Estimates from a network trained on simulations for materials that may not exist

When the cubic Na2S (111)/orthorhombic Ba2ZnSb2 (011) interface is calculated with ML-r2SCAN+rVV10 with HSE06 band edges, the hole barrier from Na2S into Ba2ZnSb2 is -2.5 eV.

We ran ML-r2SCAN on monoclinic Hf5As4S in Pm, no. 6 (remark: without LO-TO splitting) and found that its highest phonon wavenumber at q = 0 (without LO–TO splitting) is 311 cm^-1.

When cubic ScAl3 (110) on a CdMgTe2 (100) (P-4m2) [zincblende (110)] substrate, lattice match 2 is calculated with ML-r2SCAN+rVV10 (remark: this method failed a lab check), the interface separation energy is 1.1 J/m².

When orthorhombic Al4Cd4Si3SnAs12 in Imm2, no. 44 is calculated with ML-r2SCAN, the low-frequency dielectric constant is 13.

We ran ML-r2SCAN on a monoclinic Ti3VW(10-3) slab in P21/m, no. 11 and found that its WF is 4.3 eV.

We ran ML-r2SCAN+rVV10 with HSE06 band edges on monoclinic Co2Al9 (101) on TiO2 (112) (I41/amd) (remark: this method failed a lab check) and found that its n-type barrier height is 0.2 eV.

We ran ML-r2SCAN+rVV10 with HSE06 band edges on cubic ZrIr3 (111) on cubic BaZrO3 (100) (remark: this method failed a lab check) and found that its n-type barrier height is 1.4 eV.

When Te48Se37Sb15 glass is calculated with ML-r2SCAN with HSE06's shift (remark: a learned potential made the glass; this method failed a lab check), the estimated optical band gap (Tauc) is 0.7 eV.

When tetragonal Eu2Y4Fe3Si2Sn3Ge in I-4, no. 82 is calculated with ML-HSE06, the estimated band gap E_g is 0.0 eV.

When trigonal ZrRe2Ge2 in P3121, no. 152 is calculated with ML-r2SCAN, the ΔE_f is -0.3 eV atom⁻¹.

We ran ML-r2SCAN+D3 on Ga25Ge75 glass (remark: a learned potential made the glass) and found that its estimated electronic gap not counting tail states is 1.5 eV.

When B0.84Si0.16O1.33N0.16 glass is calculated with ML-r2SCAN+rVV10 (remark: a learned potential made the glass), the E-modulus is 41 GPa.

When Ag (111) in contact with TiN (001) (rock salt type) is calculated with ML-r2SCAN+rVV10 (remark: this method failed a lab check), the work of interfacial separation per unit area is 1.4 J/m².

We ran ML-r2SCAN with HSE06's shift on amorphous Y63Ta37 oxide (remark: a learned potential made the glass; this method failed a lab check) and found that its estimated optical band gap (Tauc) is 5.1 eV.

When a rhombohedral TaV3(01-12) slab in R-3m, no. 166 is calculated with ML-r2SCAN, the WF is 4.0 eV.

We ran ML-r2SCAN with HSE06's shift on Te46Se37Si17 glass (remark: a learned potential made the glass; this method failed a lab check) and found that its estimated optical band gap (Tauc) is 0.9 eV.

When tetragonal NbAs (001) on cubic SnF3 (100) is calculated with ML-r2SCAN+rVV10 with HSE06 band edges (remark: this method failed a lab check), the n-type barrier height is 1.1 eV.

We ran ML-r2SCAN with HSE06 band edges on the Rh3Se8/InP (001) interface (remark: this method failed a lab check) and found that its n-type barrier height is 0.4 eV.

When body-centered cubic Mo (110) on a B1 LiF (100) substrate is calculated with ML-r2SCAN+rVV10 (remark: this method failed a lab check), the interface separation energy is 0.4 J/m².

We ran ML-r2SCAN+D3 on Te50As33S17 glass (remark: a learned potential made the glass) and found that its energy of formation per atom is 0.1 eV atom⁻¹.

When triclinic Rb5Sr4HoPb2O12 in P-1, no. 2 is calculated with ML-PBEsol, the low-frequency dielectric constant is 15.

We ran ML-r2SCAN+U on Li4Ni3Co(PO4)4 in Fddd and found that its G is 66 GPa.

When amorphous As20Te40Se40 is calculated with ML-r2SCAN+rVV10 (remark: a learned potential made the glass), the density is 5.0 g/cm^3.

When the a-SiO2/a-HfO2 interface with Ag–B oxide interlayer (cation ratio 75:25) is calculated with ML-r2SCAN (remark: a learned potential made the glass; this method failed a lab check; the HfO2 is largely crystalline), the V_th shift is -0.87 V.

When monoclinic GdBa2O5 in Pc, no. 7 is calculated with ML-HSE06, the high-frequency relative permittivity is 3.6.

We ran ML-r2SCAN on a monoclinic LiCaBiMoO6(20-1) slab in P21/m, no. 11 and found that its ionisation energy is 6.0 eV.

When a tetragonal GaAlSb2(102) slab in I-42d, no. 122 (from the bulk band edges) is calculated with ML-HSE06, the ionisation energy is 5.0 eV.

When tetragonal Zr3Al6GeOs9Pt3 in I4/mmm, no. 139 is calculated with ML-r2SCAN, the estimated band gap E_g is 0.0 eV.

We ran ML-r2SCAN with HSE06 band edges on Ca2In on AlGaN2(0001) (remark: this method failed a lab check) and found that its n-type barrier height is 1.5 eV.

We ran ML-r2SCAN+rVV10 on cubic Laves phase PrMg2 (110) on a monoclinic ScAl3N4 (010) [wurtzite (11-20)] substrate (remark: this method failed a lab check) and found that its interface separation energy is 1.7 J/m².

When the cubic SrTiO3 (110)/trigonal CaCd2P2 (0001) interface is calculated with ML-r2SCAN+rVV10 with HSE06 band edges, the hole barrier from SrTiO3 into CaCd2P2 is -3.0 eV.

When tetragonal Mo3As in P4/nmm, no. 129 is calculated with ML-r2SCAN, the G is 67 GPa.